| Formula | Theory | Remark | Density [g/cc] |
|---|---|---|---|
| amorphous ZnGeOx (Zn:Ge = 57:43) | ML-r²SCAN+rVV10 | a learned potential made the glass | 5.0 |
| amorphous In–Ge–Se–S (21 at.% In, 43 at.% Ge, 25 at.% Se and 11 at.% S) | ML-r²SCAN+rVV10 | a learned potential made the glass | 5.2 |
| amorphous Si-La-O-N (cation ratio Si:La = 57:43, N/(N+O) = 0.5) | ML-r²SCAN+rVV10 | a learned potential made the glass | 4.7 |
| amorphous Ta–Y–Ge–Si (14 at.% Ta, 11 at.% Y, 60 at.% Ge and 15 at.% Si) | ML-r2SCAN | a learned potential made the glass | 7.0 |
| amorphous Ge43As35Se22 | ML-r²SCAN+rVV10 | a learned potential made the glass | 4.9 |
| amorphous Co–Fe–B (57 at.% Co, 34 at.% Fe and 9 at.% B) | ML-r2SCAN | a learned potential made the glass | 8.2 |
| amorphous Si–As–Se (29 at.% Si, 14 at.% As and 57 at.% Se) | ML-r²SCAN+rVV10 | a learned potential made the glass | 3.4 |
| amorphous titanium lead oxide (Pb/(Ti+Pb) = 0.23) | ML-r²SCAN+rVV10 | a learned potential made the glass | 5.2 |
| amorphous Co67Si29Y4 oxide | ML-r²SCAN+rVV10 | a learned potential made the glass | 4.3 |
| amorphous Ge10Te51Se37S2 | ML-r²SCAN+rVV10 | a learned potential made the glass | 5.1 |
| amorphous SiSrTiOx (Si:Sr:Ti = 51:27:22) | ML-r²SCAN+rVV10 | a learned potential made the glass | 3.3 |
| amorphous InGeTiWOx (In:Ge:Ti:W = 52:28:16:4) | ML-r²SCAN+rVV10 | a learned potential made the glass | 5.8 |
| amorphous NbTaHfOx (Nb:Ta:Hf = 51:42:7) | ML-r²SCAN+rVV10 | a learned potential made the glass | 5.8 |
| amorphous Si-Al-O-N (cation ratio Si:Al = 95:5, N/(N+O) = 0.35) | ML-r²SCAN+rVV10 | a learned potential made the glass | 2.6 |
| amorphous silicon tantalum oxide (Ta/(Si+Ta) = 0.13) | ML-r²SCAN+rVV10 | a learned potential made the glass | 2.9 |
| amorphous SiZnAlOx (Si:Zn:Al = 69:25:6) | ML-r²SCAN+rVV10 | a learned potential made the glass | 2.8 |
| amorphous Fe–Zr–Ni (65 at.% Fe, 28 at.% Zr and 7 at.% Ni) | ML-r2SCAN | a learned potential made the glass | 7.4 |
| amorphous Bi–Zr–As (52 at.% Bi, 28 at.% Zr and 20 at.% As) | ML-r²SCAN+rVV10 | a learned potential made the glass | 8.0 |
| amorphous La–Zr–Ti–Pd (66 at.% La, 21 at.% Zr, 7 at.% Ti and 6 at.% Pd) | ML-r2SCAN | a learned potential made the glass | 6.3 |
| amorphous Si–As–Te–S (8 at.% Si, 45 at.% As, 38 at.% Te and 9 at.% S) | ML-r²SCAN+rVV10 | a learned potential made the glass | 4.8 |
| amorphous ZnZrSnAlOx (Zn:Zr:Sn:Al = 35:24:24:17) | ML-r²SCAN+rVV10 | a learned potential made the glass | 5.5 |
| amorphous SnBiWOx (Sn:Bi:W = 70:20:10) | ML-r²SCAN+rVV10 | a learned potential made the glass | 7.0 |
| amorphous Al52Ta36P12 oxide | ML-r²SCAN+rVV10 | a learned potential made the glass | 5.0 |
| amorphous Co44B46Al10 | ML-r2SCAN | a learned potential made the glass | 6.6 |
| amorphous Ni–Ti–Mg (74 at.% Ni, 16 at.% Ti and 10 at.% Mg) | ML-r2SCAN | a learned potential made the glass | 7.4 |
| amorphous ZnTaOx (Zn:Ta = 68:32) | ML-r²SCAN+rVV10 | a learned potential made the glass | 6.8 |
| amorphous HfYSiOx (Hf:Y:Si = 61:20:19) | ML-r²SCAN+rVV10 | a learned potential made the glass | 7.3 |
| amorphous Ge oxynitride with 71% N | ML-r²SCAN+rVV10 | a learned potential made the glass | 4.7 |
| amorphous Bi19As7Hf48S26 | ML-r²SCAN+rVV10 | a learned potential made the glass | 10.5 |
| amorphous SiCaTiAlOx (Si:Ca:Ti:Al = 43:23:18:16) | ML-r²SCAN+rVV10 | a learned potential made the glass | 2.8 |
| amorphous In–Sb–Se (13 at.% In, 47 at.% Sb and 40 at.% Se) | ML-r²SCAN+rVV10 | a learned potential made the glass | 5.7 |
| amorphous Fe39Sr33Ti16Zr12 oxynitride with 55% N | ML-r²SCAN+rVV10 | a learned potential made the glass | 4.7 |